Values estimated by a neural network for materials that may not exist.

aluminum nitride (0001)A deposited on niobium diboride (0001) was studied in ML-r²SCAN+rVV10 (remark: this method failed a lab check), where its work of separation equals 4.59 J/m2.
iron(111) deposited on tungsten diselenide (0001) was studied in ML-r²SCAN+rVV10 (remark: this method failed a lab check), where its work of separation equals 1.01 J/m2.
strontium metavanadate (100) deposited on barium orthostannate (001) was studied in ML-r²SCAN+rVV10 (remark: this method failed a lab check), where its work of separation equals 0.32 J/m2.
lanthanum monosulfide (100) deposited on nickel(II) sulfide (11-20) was studied in ML-r²SCAN+rVV10 (remark: this method failed a lab check), where its work of separation equals 2.21 J/m2.
CaAgP(10-10) deposited on magnesium antimonide (10-11) was studied in ML-r²SCAN+rVV10 (remark: this method failed a lab check), where its work of separation equals 1.25 J/m2.
P6/mmm ThNi2(10-10) on Pnnm RuP2(001) was studied in ML-r²SCAN+rVV10 (remark: this method failed a lab check), where its work of separation equals 4.25 J/m2.
titanium aluminide (101) deposited on Ca4Bi2O(001) was studied in ML-r²SCAN+rVV10 (remark: this method failed a lab check), where its work of separation equals 1.18 J/m2.
Within ML-r²SCAN+rVV10, nickel carbide (01-12) deposited on barium aluminate (10-10) (remark: this method failed a lab check) is found to have a work of separation of 2.00 J/m2.
Pd7Se4(100) deposited on La2TiO5(100) was studied in ML-r²SCAN+rVV10 (remark: this method failed a lab check), where its work of separation equals 1.22 J/m2.
Within ML-r²SCAN+rVV10, YCuS2(001) deposited on TmNiSb(100) (remark: this method failed a lab check) is found to have a work of separation of 1.25 J/m2.
Within ML-r²SCAN+rVV10, niobium diantimonide (20-1) deposited on iridium oxide (101) (remark: this method failed a lab check) is found to have a work of separation of 1.93 J/m2.
rhodium monotelluride (10-11) deposited on tungsten carbide (10-10) was studied in ML-r²SCAN+rVV10 (remark: this method failed a lab check), where its work of separation equals 2.37 J/m2.
Within ML-r²SCAN+rVV10, zinc telluride (110) deposited on diniobium carbide (100) (remark: this method failed a lab check) is found to have a work of separation of 1.97 J/m2.
Within ML-r²SCAN+rVV10, calcium orthogermanate (010) deposited on cesium tellurium chloride (110) (remark: this method failed a lab check) is found to have a work of separation of 0.57 J/m2.
Within ML-r²SCAN+rVV10, niobium phosphide (103) deposited on Li2AgSb(110) (remark: this method failed a lab check) is found to have a work of separation of 1.34 J/m2.
yttrium phosphide (100) deposited on hafnium nitride (100) was studied in ML-r²SCAN+rVV10 (remark: this method failed a lab check), where its work of separation equals 1.48 J/m2.
Within ML-r²SCAN+rVV10, titanium disulfide (0001) deposited on CoPt(100) (remark: this method failed a lab check) is found to have a work of separation of 1.84 J/m2.
magnesium oxide (100) deposited on Y2BiO2(001), lattice match 3 was studied in ML-r²SCAN+rVV10 (remark: this method failed a lab check), where its work of separation equals 0.59 J/m2.
Within ML-r²SCAN+rVV10, platinum diphosphide (100) deposited on hexagonal silicon nitride (10-10) (remark: this method failed a lab check) is found to have a work of separation of 2.22 J/m2.
titanium nitride (100) deposited on cubic cadmium selenide (110) was studied in ML-r²SCAN+rVV10 (remark: this method failed a lab check), where its work of separation equals 0.64 J/m2.
Within ML-r²SCAN+rVV10, bismuth(01-12) deposited on sodium chloride (100) (remark: this method failed a lab check) is found to have a work of separation of 0.23 J/m2.
lead selenide (110) deposited on rhombohedral alumina(0001) was studied in ML-r²SCAN+rVV10 (remark: this method failed a lab check), where its work of separation equals 0.86 J/m2.
niobium monoboride (010) deposited on BaPdS2(110) was studied in ML-r²SCAN+rVV10 (remark: this method failed a lab check), where its work of separation equals 2.97 J/m2.
Fm-3m Ag(111) on Pna21 CdP2(100) was studied in ML-r²SCAN+rVV10 (remark: this method failed a lab check), where its work of separation equals 1.10 J/m2.
Within ML-r²SCAN+rVV10, iron(110) deposited on cadmium diarsenide (110) (remark: this method failed a lab check) is found to have a work of separation of 2.31 J/m2.
Within ML-r²SCAN+rVV10, Fm-3m HoAs(100) on R-3m CaCN2(01-12) (remark: this method failed a lab check) is found to have a work of separation of 0.67 J/m2.
Within ML-r²SCAN+rVV10, zirconium disulfide (0001) deposited on yttrium tantalate (001) (remark: this method failed a lab check) is found to have a work of separation of 0.40 J/m2.
Fddd Ag2SO4(111) on Fm-3m Cu(110), fit 4 was studied in ML-r²SCAN+rVV10 (remark: this method failed a lab check), where its work of separation equals 1.65 J/m2.
R-3m Sb(01-15) on F-43m GaAs(111)A, fit 3 was studied in ML-r²SCAN+rVV10 (remark: this method failed a lab check), where its work of separation equals 0.68 J/m2.
CuAl(001) deposited on ruthenium diboride (001), lattice match 2 was studied in ML-r²SCAN+rVV10 (remark: this method failed a lab check), where its work of separation equals 3.81 J/m2.
Within ML-r²SCAN+rVV10, cesium azide (110) deposited on Te3SeO8(001) (remark: this method failed a lab check) is found to have a work of separation of 0.20 J/m2.
bismuth sulfide (100) deposited on antimony(0001) was studied in ML-r²SCAN+rVV10 (remark: this method failed a lab check), where its work of separation equals 0.32 J/m2.